Machine-learning estimates, not calculations

Pt(111) bonded to RuB2(210) / ML-estimated r2SCAN+rVV10 (remark: this method has passed no lab check, and failed one on pairs that react) / interface separation energy 4.07 J m-2
TmAu(110) (Pm-3m)/Ti3AlN(110) (Pm-3m) interface / ML-estimated r2SCAN+rVV10 / work of separation per unit area 3.11 J m-2
Pnma Cr3C2(001) on Pm-3m LaZn(110) / ML-estimated r2SCAN+rVV10 / work of separation per unit area 3.17 J m-2
Pm-3m FeRh(110) on Pnma BaCu2S2(001) / ML-estimated r2SCAN+rVV10 (remark: this method failed a lab check: work of separation) / work of separation per unit area 2.54 J m-2
Cu(111) (Fm-3m)/InI(001) (Cmcm) interface / ML-estimated r2SCAN+rVV10 (remark: this method failed a lab check: work of separation) / work of separation per unit area 0.84 J m-2
InN(11-20) (P6_3mc)/NiO(100) (Fm-3m) interface / ML-estimated r2SCAN+rVV10 / work of separation per unit area 1.25 J m-2
V2Se9(110) (C2/c)/MoS2(0001) (P6_3/mmc) interface / ML-estimated r2SCAN+rVV10 / work of separation per unit area 0.17 J m-2
VRh3(110) (Pm-3m)/NbN(10-10) (P-6m2) interface / ML-estimated r2SCAN+rVV10 / work of separation per unit area 3.28 J m-2
TmTl(110) (Pm-3m)/MoC(11-20) (P-6m2) interface / ML-estimated r2SCAN+rVV10 / work of separation per unit area 3.32 J m-2
Cs2TeCl6(110) (Fm-3m)/PrAlO3(11-20) (R-3c) interface / ML-estimated r2SCAN+rVV10 / work of separation per unit area 0.77 J m-2
Fm-3m Au(110) on P21/m Pt6Si5(001) / ML-estimated r2SCAN+rVV10 / work of separation per unit area 2.48 J m-2
TiSe(10-10) (P6_3/mmc)/LaCuO3(01-12) (R-3c) interface / ML-estimated r2SCAN+rVV10 / work of separation per unit area 3.77 J m-2
PtGe(001) (Pnma)/Co2Si(101) (Pnma) interface / ML-estimated r2SCAN+rVV10 / work of separation per unit area 3.46 J m-2
YSi(010) (Cmcm)/Ag5SbS4(010) (Cmc2_1) interface / ML-estimated r2SCAN+rVV10 (remark: this method failed a lab check: work of separation) / work of separation per unit area 2.07 J m-2
ZrRu(110) (Pm-3m)/SrGa4(103) (I4/mmm) interface / ML-estimated r2SCAN+rVV10 / work of separation per unit area 2.67 J m-2
Nb3B2(111) (P4/mbm)/W(110) (Im-3m) interface / ML-estimated r2SCAN+rVV10 / work of separation per unit area 5.37 J m-2
PdCoO2(0001) (R-3m)/CaCO3(0001) (R-3c) interface / ML-estimated r2SCAN+rVV10 (remark: this method failed a lab check: work of separation) / work of separation per unit area 1.11 J m-2
SrMoO4(001) (I4_1/a)/BaCO3(101) (Pnma) interface / ML-estimated r2SCAN+rVV10 / work of separation per unit area 0.76 J m-2
ZrRu(110) (Pm-3m)/Pt2Si3(0001) (P6_3/mmc) interface / ML-estimated r2SCAN+rVV10 / work of separation per unit area 3.85 J m-2
TaSi2(0001) (P6_422)/LaRh2(111) (Fd-3m) interface / ML-estimated r2SCAN+rVV10 / work of separation per unit area 3.32 J m-2
Pm-3m SrMg(100) on Fm-3m KBr(100) / ML-estimated r2SCAN+rVV10 (remark: this method failed a lab check: work of separation) / work of separation per unit area 0.24 J m-2
Fm-3m TbTe(100) on P63/m Nb3S4(10-10) / ML-estimated r2SCAN+rVV10 / work of separation per unit area 1.22 J m-2
PtSn2(111) (Fm-3m)/BaMg2As2(0001) (P-3m1) interface / ML-estimated r2SCAN+rVV10 (remark: this method failed a lab check: work of separation) / work of separation per unit area 1.34 J m-2
CaGa2As2(10-14) (R-3m)/BaSb2O6(11-20) (P-31m) interface / ML-estimated r2SCAN+rVV10 / work of separation per unit area 1.1 J m-2
Mg(0001) bonded to NiSi2(110) / ML-estimated r2SCAN+rVV10 (remark: this method has passed no lab check, and failed one on pairs that react) / interface separation energy 1.79 J m-2
NiSi2(110) (Fm-3m)/Ga2Se3(010) (Cc) interface / ML-estimated r2SCAN+rVV10 (remark: this method failed a lab check: work of separation) / work of separation per unit area 0.85 J m-2
ScRh3(110) (Pm-3m)/PbTiO3(100) (P4mm) interface / ML-estimated r2SCAN+rVV10 (remark: this method failed a lab check: work of separation) / work of separation per unit area 2.19 J m-2
NiGe(101) (Pnma)/RbTmS2(0001) (R-3m) interface / ML-estimated r2SCAN+rVV10 (remark: this method failed a lab check: work of separation) / work of separation per unit area 0.39 J m-2
Nb5N6(10-10) (P6_3/mcm)/Yb(100) (Fm-3m) interface / ML-estimated r2SCAN+rVV10 / work of separation per unit area 3.01 J m-2
RbMnF3(100) (Pm-3m)/CaHCl(001) (P4/nmm) interface / ML-estimated r2SCAN+rVV10 / work of separation per unit area 0.41 J m-2
NiSi2(110) (Fm-3m)/Bi3Se4(0001) (R-3m) interface / ML-estimated r2SCAN+rVV10 / work of separation per unit area 0.39 J m-2
K3Bi(0001) (P6_3/mmc)/InF3(0001) (R-3c) interface / ML-estimated r2SCAN+rVV10 / work of separation per unit area 1.17 J m-2